Values estimated by a neural network for possibly hypothetical materials.

ML-DFT (r2SCAN) predicts that Mg14SnSi (C2/m) has a best-axis ρλ of 12.9 ×10⁻¹⁶ Ω m².

ML-r²SCAN+rVV10 gives SrZnSbAs (I4/mmm) a best-axis ρλ of 21.7 ×10⁻¹⁶ Ω m².

ML-DFT (r2SCAN) gives V11Sn2P2C5 (P21/m) a best-axis ρλ of 16.1 ×10⁻¹⁶ Ω m².

ML-DFT (r2SCAN) predicts that Te₂PtGa (P4/mmm) has a best-axis ρλ of 14.5 ×10⁻¹⁶ Ω m².

ML-DFT (r2SCAN) predicts that Ni6LaSe2 (I4mm) has a best-axis ρλ of 17.8 ×10⁻¹⁶ Ω m².

ML-DFT (r2SCAN) predicts that HfRhPtZn (I4̄m2) has a best-axis ρλ of 5.82 ×10⁻¹⁶ Ω m².

ML-DFT (r2SCAN) predicts that YCrRhP2 (I-4m2) has a best-axis ρλ of 23.5 ×10⁻¹⁶ Ω m².

ML-DFT (r2SCAN) predicts that Ti₅Pt₄Rh (P4/mmm) has a best-axis ρλ of 9.4 ×10⁻¹⁶ Ω m².

ML-DFT (r2SCAN) predicts that Ca3Pt3Al (Cmcm) has a best-axis ρλ of 15.1 ×10⁻¹⁶ Ω m².

ML-DFT (r2SCAN) predicts that Hf₂Zr₂Co₄AsPt₂ (P1) has a best-axis ρλ of 26.3 ×10⁻¹⁶ Ω m².

ML-DFT (r2SCAN) gives Ag3Te2(SeTe4) (Cmc21) a best-axis ρλ of 28.0 ×10⁻¹⁶ Ω m².

ML-DFT (r2SCAN) predicts that Sc₄Bi₄Te₄As₃Se (P4/mmm) has a best-axis ρλ of 16.5 ×10⁻¹⁶ Ω m².

ML-r²SCAN+rVV10 predicts that Ba₁₈Na₃Ag₂O₇ (P6/mmm) has a best-axis ρλ of 51.7 ×10⁻¹⁶ Ω m².

ML-DFT (r2SCAN) predicts that Sc₅Sn₂Pt (P1̄) has a best-axis ρλ of 26.9 ×10⁻¹⁶ Ω m².

ML-DFT (r2SCAN) predicts that RhSb (Pnma) has a best-axis ρλ of 16.3 ×10⁻¹⁶ Ω m².

ML-DFT (r2SCAN) predicts that VCo4P8Pd6 (P2/m) has a best-axis ρλ of 18.1 ×10⁻¹⁶ Ω m².

ML-DFT (r2SCAN) predicts that V₄InSnO (Cmcm) has a best-axis ρλ of 23.4 ×10⁻¹⁶ Ω m².

ML-DFT (r2SCAN) gives Mg₂IrBi (P6₃/mmc) a best-axis ρλ of 15.4 ×10⁻¹⁶ Ω m².

ML-DFT (r2SCAN) gives DyPt₄Mg₄ (P6₃/mmc) a best-axis ρλ of 14.5 ×10⁻¹⁶ Ω m².

ML-DFT (r2SCAN) gives Ba₂RhPt₃As₄ (P4̄m2) a best-axis ρλ of 11.4 ×10⁻¹⁶ Ω m².

ML-DFT (r2SCAN) predicts that PtCrRhP₂ (I4̄m2) has a best-axis ρλ of 20.2 ×10⁻¹⁶ Ω m².

ML-DFT (r2SCAN) gives La₂Nb₂Ga₂Co₂Sn (Pnma) a best-axis ρλ of 27.8 ×10⁻¹⁶ Ω m².

ML-DFT (r2SCAN) predicts that Ti₇MnAl₂₄ (P4/mmm) has a best-axis ρλ of 19.2 ×10⁻¹⁶ Ω m².

ML-DFT (r2SCAN) predicts that NbPt3Zn2 (P4/mmm) has a best-axis ρλ of 10.9 ×10⁻¹⁶ Ω m².